Predictions of a model fitted to DFT for materials that may not exist (not first-principles results).

We ran ML-r²SCAN+rVV10 on MgH6CI2BrN3 in P-1, #2 and found that its mh* is 2.30 m₀. We ran ML-r²SCAN+rVV10 on BaO2 (110) [I4/mmm] with a MgTiO3 (0001) [R-3] overlayer (remark: this method failed a lab check) and found that its interface separation energy is 1.24 J m-2. We ran ML-hybrid DFT (HSE06) on HfCa6Se8 in Fm-3m, #225 and found that its estimated energy band gap is 2.78 eV. When the (100) surface of Li4C4Sb in P21/m, #11 is calculated with ML-DFT (r2SCAN), the E_surf is 0.29 J m-2. We ran ML-r²SCAN+rVV10 with HSE06 band edges on ZrRu (110) [Pm-3m] on MnTe (10-12) [P63/mmc] (remark: this method failed a lab check) and found that its n-type SBH is 0.49 eV. We ran ML-DFT (r2SCAN) on W0.4B0.14P0.13O0.33 glass (mass density 2.708 g cm⁻³) (remark: a learned potential made the glass) and found that its static dielectric constant ε0 is 16.0. We ran ML-DFT (r2SCAN) on the (11-21) surface of TiZrO2 in P-6, #174 and found that its E_surf is 1.68 J m-2. When the (101) surface of CsSb in P212121, #19 is calculated with ML-r²SCAN+rVV10, the IP is 2.04 eV. When the (010) surface of ScAsTe in Immm is calculated with ML-r²SCAN+rVV10, the vacuum work function is 5.08 eV. When the X1 oxyorthosilicate-structured La2SiO5 (−101)/Au (001) interface is calculated with ML-r²SCAN+rVV10 with HSE06 band edges, the n-type SBH is 3.55 eV. When the HfO2 (001) (tetragonal zirconia type)/TiN (001) interface is calculated with ML-r²SCAN+rVV10 with HSE06 band edges, the n-type SBH is 1.25 eV. When BaLi2AsP in I4mm, #107 is calculated with ML-DFT (r2SCAN), the bulk elastic modulus is 40.0 GPa. We ran ML-r²SCAN with HSE06's shift on Hf0.41Zr0.38La0.13Si0.08O1.935 glass (remark: a learned potential made the glass; this method failed a lab check) and found that its estimated Tauc gap is 5.34 eV. When Cu2ZnSiS4 (010) [Pmn21] with a PbF2 (111) [Fm-3m] overlayer is calculated with ML-r²SCAN+rVV10 (remark: this method failed a lab check), the interface separation energy is 0.49 J m-2. When amorphous Ge20As7Si7Se66 is calculated with ML-r²SCAN+rVV10 (remark: a learned potential made the glass), the E-modulus is 14.1 GPa. We ran an ML model of the study of adsorption in HSE06+D4 (starting from r²SCAN's structures) on the (101) surface of Cs3V2WBr11 in I4/mcm and found that its ΔE_O* (HSE06+D4) is 0.28 eV. When the (10-10) surface of K2W3Te7Cl6 in P31m is calculated with ML-r²SCAN+rVV10, the IP is 5.42 eV. When LiSi2Ni9Te9 in P-3m1 is calculated with ML-r²SCAN+rVV10, the estimated energy band gap is 0.00 eV. When Ga2S5 in Pnnm, #58 is calculated with ML-r²SCANh, the high-frequency dielectric constant is 5.69. When the (11-20) surface of Pt3Ca2O8 in R3, #146 is calculated with ML-r²SCAN+rVV10, the IP is 5.28 eV. We ran ML-DFT (r2SCAN) on Ca5Mg2Ta3O15 in I4 and found that its ΔEf is -3.17 eV atom⁻¹. When the (101) surface of AuCuSe in I41/a, #88 is calculated with ML-r²SCAN+rVV10, the E_surf is 0.42 J m-2. When Sn6PdSc in R-3m, #166 is calculated with ML-DFT (r2SCAN), the bulk elastic modulus is 65 GPa. We ran an ML model of a learned potential on amorphous S33Se67 and found that its ρ_mass is 3.41 g/cm3.